Surrogate-model predictions

Compound & Symmetry & System & Theory & Remark & Result \\
\hline
c-Si & - & C$_{i}$–Cl$_{i}$ pair & ML-HSE06 hybrid DFT & shallow levels aren't counted & acceptor ionization energy (-/0) 0.99 eV \\
wurtzite GaN & P6$_{3}$mc & K$_{Ga}$–K$_{i}$ pair & ML-predicted HSE06 hybrid DFT & - & complex binding energy (> 0 is attractive) for neutral pair from neutral constituents 3.09 eV \\
SiC & P6$_{3}$mc & nitrogen interstitial migration, 4H, charge state -2 & ML-r2SCAN meta-GGA & - & migration barrier 2.28 eV \\
α-quartz SiO2 & P3221 & Mg on Si's site next to interstitial N & ML-estimated HSE06 hybrid DFT & - & complex binding energy (> 0 is attractive) for Mg$_{Si}$[-] + N$_{i}$[0] ⇌ (Mg$_{Si}$-N$_{i}$)[-] 3.04 eV \\
α-Al2O3 & R-3c & Fe on Al's site next to interstitial K & ML-predicted HSE06 hybrid DFT & shallow levels aren't counted & (0/+) defect level above the top of the valence band 3.62 eV \\
HfO2 & Pca21 & Fe on Hf's site next to Re on Hf's site & ML-predicted HSE06 hybrid DFT & - & complex binding energy (> 0 is attractive) for Fe$_{Hf}$[2-] + Re$_{Hf}$[3-] ⇌ (Fe$_{Hf}$-Re$_{Hf}$)[5-] -0.58 eV \\
SiGe & F$\bar{4}$3m & cobalt interstitial migration, ordered zinc-blende, charge state +1 & ML-r2SCAN meta-GGA & - & migration barrier 0.56 eV \\
monoclinic ZrO$_{2}$ & - & As$_{O}$–O$_{i}$ pair & estimated HSE06 hybrid DFT & - & complex binding energy (> 0 is attractive) for As$_{O}$[5+] + O$_{i}$[2+] ⇌ (As$_{O}$-O$_{i}$)[7+] 1.53 eV \\
monoclinic Ga$_{2}$O$_{3}$ & - & As$_{O}$–P$_{O}$ pair & ML-estimated HSE06 hybrid DFT & - & complex binding energy (> 0 is attractive) for Fermi level in the middle of the gap 1.63 eV \\
HfZrO$_{4}$ & Pc & Zn$_{Zr}$–Be$_{i}$ pair, ordered mixed crystal & ML-predicted HSE06 hybrid DFT & - & complex binding energy (> 0 is attractive) for neutral pair from neutral constituents 8.22 eV \\
zinc-blende GaP & - & In$_{Ga}$–Nb$_{Ga}$ pair & ML-predicted HSE06 hybrid DFT & shallow levels aren't counted & (+/2+) defect level above the top of the valence band 0.6 eV \\